Machine-learning estimates, not calculations

tetragonal lanthanum oxybromide (001) on tetragonal silver aluminum sulfide (101)
functional: surrogate r2SCAN+rVV10
work per unit area to separate the interface into two free surfaces: 0.23 J m-2

cubic AuZn(110) on orthorhombic niobium monoboride (001)
functional: surrogate r2SCAN+rVV10
work per unit area to separate the interface into two free surfaces: 3.27 J m-2

W(110) on Nb2C(01−11) (anti-CdI2 structure)
functional: surrogate r2SCAN+rVV10
remark: this method has passed no lab check, and failed one on pairs that react
reversible work per unit area to separate the interface into two free surfaces: 4.79 J m-2

tetragonal MnIr(112) on face-centered cubic aluminum(100)
functional: surrogate r2SCAN+rVV10
work per unit area to separate the interface into two free surfaces: 3.95 J m-2

Fd-3m LuIr2(100) on C2/m TaSb2(001)
functional: surrogate r2SCAN+rVV10
work per unit area to separate the interface into two free surfaces: 4 J m-2

I4/mmm Pt2Si(101) on P63/mmc Tm(0001)
functional: surrogate r2SCAN+rVV10
work per unit area to separate the interface into two free surfaces: 4.12 J m-2

cubic ZrIr3(111) on hexagonal aluminum nitride (11-20)
functional: surrogate r2SCAN+rVV10
remark: this method failed a lab check: work of separation
work per unit area to separate the interface into two free surfaces: 2.77 J m-2

rhombohedral trinickel diselenide (01-12) on body-centered cubic niobium(110)
functional: surrogate r2SCAN+rVV10
work per unit area to separate the interface into two free surfaces: 2.98 J m-2

Pmmn Cu3Sn(001) on P63/mmc Os(0001)
functional: surrogate r2SCAN+rVV10
work per unit area to separate the interface into two free surfaces: 3.46 J m-2

orthorhombic hafnium monosilicide (001) on face-centered cubic lead(100)
functional: surrogate r2SCAN+rVV10
work per unit area to separate the interface into two free surfaces: 1.47 J m-2

trigonal Ag2BaS2(0001) on hexagonal cadmium sulfide (0001)A
functional: surrogate r2SCAN+rVV10
work per unit area to separate the interface into two free surfaces: 0.76 J m-2

cubic dititanium carbide (111) on MgCu2-type YNi2(111)
functional: surrogate r2SCAN+rVV10
work per unit area to separate the interface into two free surfaces: 3.71 J m-2

hexagonal beryllium(0001) on cubic strontium titanate (100)
functional: surrogate r2SCAN+rVV10
remark: this method failed a lab check: work of separation
work per unit area to separate the interface into two free surfaces: 1.27 J m-2

monoclinic Lu2WO6(001) on rhombohedral BiAlO3(11-20)
functional: surrogate r2SCAN+rVV10
work per unit area to separate the interface into two free surfaces: 2.64 J m-2

tetragonal tantalum phosphide (101) on rhombohedral LiPb(10-11)
functional: surrogate r2SCAN+rVV10
work per unit area to separate the interface into two free surfaces: 1.86 J m-2

MgCu2-type NdPt2(110) on tetragonal molybdenum dioxide (101)
functional: surrogate r2SCAN+rVV10
work per unit area to separate the interface into two free surfaces: 2.77 J m-2

cubic FeNi3(100) on hexagonal titanium monoselenide (10-10)
functional: surrogate r2SCAN+rVV10
work per unit area to separate the interface into two free surfaces: 3.28 J m-2

L12-ordered CuAu3(110) on monoclinic nickel phosphorus trisulfide (001)
functional: surrogate r2SCAN+rVV10
remark: this method failed a lab check: work of separation
work per unit area to separate the interface into two free surfaces: 0.86 J m-2

hexagonal LaZn5(11-21) on tetragonal Sr4As2O(001)
functional: surrogate r2SCAN+rVV10
remark: this method failed a lab check: work of separation
work per unit area to separate the interface into two free surfaces: 1.4 J m-2

tetragonal Ti5Si4(100) on rhombohedral arsenic(0001)
functional: surrogate r2SCAN+rVV10
work per unit area to separate the interface into two free surfaces: 1.96 J m-2

tetragonal CuAu(110) on cubic barium zirconate (100)
functional: surrogate r2SCAN+rVV10
remark: this method failed a lab check: work of separation
work per unit area to separate the interface into two free surfaces: 1.12 J m-2

orthorhombic V3B4(001) on orthorhombic FeAl3Si2(001)
functional: surrogate r2SCAN+rVV10
work per unit area to separate the interface into two free surfaces: 4.55 J m-2

tetragonal diiron boride (101) on α-GaGeTe(0001)
functional: surrogate r2SCAN+rVV10
remark: this method failed a lab check: work of separation
work per unit area to separate the interface into two free surfaces: 0.49 J m-2

cubic niobium-tin(111) on A15 Nb3Te(100)
functional: surrogate r2SCAN+rVV10
work per unit area to separate the interface into two free surfaces: 3.89 J m-2